Estimates for ideal, clean interfaces

1. P63/mmc Sc2O2S(0001) on C2/m ZnV2O6(001): estimated r²SCAN+rVV10 work of separation (WoS) 0.95 J/m²
2. I41/a CaMoO4(001) on P43212 ZnP2(001): estimated r²SCAN+rVV10 work of separation (WoS) 0.74 J/m²
3. R-3 MgPdF6(0001)/P-3m1 tin disulfide (0001): estimated r²SCAN+rVV10 work of separation (WoS) 0.28 J/m²
4. P42/mnm MgF2(100) on P4/nmm PrOCl(001): estimated r²SCAN+rVV10 work of separation (WoS) 0.32 J/m²
5. P63/mmc titanium(0001)/P63/mmc ruthenium(10-10): estimated r²SCAN+rVV10 work of separation (WoS) 6.09 J/m²
6. Fm-3m silver(111)/Fm-3m titanium carbide (100): estimated r²SCAN+rVV10 work of separation (WoS) 1.64 J/m²
7. P4/nmm zirconium silicon sulfide (001)/Fm-3m yttrium phosphide (100): estimated r²SCAN+rVV10 work of separation (WoS) 0.58 J/m²
8. P63/m Nb3Se4(10-10)/I41md niobium phosphide (101): estimated r²SCAN+rVV10 work of separation (WoS) 1.62 J/m²
9. Fd-3m YRh2(100) on Fm-3m ZrB12(100): estimated r²SCAN+rVV10 work of separation (WoS) 4.49 J/m²
10. P-421c tetrapalladium sulfide (001)/C2/m Ni3Sn4(100): estimated r²SCAN+rVV10 work of separation (WoS) 3.56 J/m²
11. F-43m aluminum phosphide (100)/P4/nmm bismuth oxybromide (001): estimated r²SCAN+rVV10 work of separation (WoS) 0.48 J/m²
12. Pnnm chromium tetraboride (101)/P4/mmm NbIr(110): estimated r²SCAN+rVV10 work of separation (WoS) 5.36 J/m²
13. Pm-3m SrMg(110) on P4/nmm AgLaOS(102): estimated r²SCAN+rVV10 (remark: this method failed a lab check: work of separation) work of separation (WoS) 1.3 J/m²
14. Cmcm thallium iodide (001)/R-3m RbLuSe2(10-14): estimated r²SCAN+rVV10 work of separation (WoS) 0.46 J/m²
15. Fm-3m Ag(111) on Pmmn Cu3Ge(001): estimated r²SCAN+rVV10 work of separation (WoS) 2.18 J/m²
16. C2/m Ni3Sn4(100) on Fm-3m NbC(100): estimated r²SCAN+rVV10 work of separation (WoS) 2.56 J/m²
17. Fm-3m Co2MnAl(110) on Fm-3m Co2FeAl(110): estimated r²SCAN+rVV10 work of separation (WoS) 5.62 J/m²
18. Fm-3m Ni(100) on P42/mnm Ti2N(111): estimated r²SCAN+rVV10 work of separation (WoS) 4.63 J/m²
19. Pbcn Mo2C(111) on P6/mmm LaZn5(11-21): estimated r²SCAN+rVV10 work of separation (WoS) 3.36 J/m²
20. I4/mmm zirconium dihydride (101)/Pnma zirconium monogermanide (010): estimated r²SCAN+rVV10 work of separation (WoS) 2.14 J/m²
21. Pnma Ir3Si4(100)/Cmc21 Bi2GeO5(100): estimated r²SCAN+rVV10 (remark: this method failed a lab check: work of separation) work of separation (WoS) 2.51 J/m²
22. Pm-3m PrCd(100)/P2/c Lu2WO6(100): estimated r²SCAN+rVV10 (remark: this method failed a lab check: work of separation) work of separation (WoS) 2.14 J/m²
23. Fm-3m copper(110)/Pm-3m ScRh3(100): estimated r²SCAN+rVV10 work of separation (WoS) 3.66 J/m²
24. I4/m Nb21S8(100)/P4/nmm indium bismuthide (001): estimated r²SCAN+rVV10 work of separation (WoS) 1.56 J/m²